Estimates, from a fitted model

# ML-estimated lattice constant [Å]; ML-estimated total thermal conductivity [W/(m K)]; ML-estimated highest phonon frequency [THz]
Ca2H3Cl (P-3m1) | 3.853, 4.39, 32.6
SrEr2Se4 (I-43d) | 9.73, 1.55, 6.16
Ca6La2Ge4O17 (P63/mmc) | 8.10, 2.58, 24.3
ScTa6Ge6 (P6/mmm) | 5.543, 9.1, 9.56
YMn6Sn4.85Ga1.15 (P6/mmm) | 5.509, 6.2, 8.02
Cs2Al3AgF12 (R-3m) | 6.84, 1.27, 20.7
La3TaCl3O6 (P6_3/m) | 8.53, 1.72, 21.4
EuFe3Pb2O8 (Pn-3m) | 5.476, 2.93, 20.8
GdCo7.2Ni1.8Si4 (I4/mcm) | 6.98, 13.5, 12.7
Ce0.75Ho0.25 (R-3m) | 4.954, 7.9, 5.00
Er0.89Zr0.11 (P6_3/mmc) | 5.784, 8.3, 4.17
Ba0.8Sr0.2 (Im-3m) | 6.002, 9.8, 2.90
Fe5B4 (P6_3/mmc) | 5.100, 20.9, 23.1
Ba2Mn3Sb2Se2 (I4/mmm) | 4.634, 1.55, 6.27
Cl7Mg2Rb3 (I4/mmm) | 4.803, 1.20, 9.60
LaAl0.3Ni4.7 (P6/mmm) | 5.217, 24.5, 9.31